# A fitted model's guesses for possibly hypothetical materials

crystal & symmetry & theory & predicted excess of the optical onset over the energy gap [eV] \\
\hline
Na2ZnSnO4 & #82 & ML-r²SCAN+rVV10 shifted to the HSE06 gap & 0.011 \\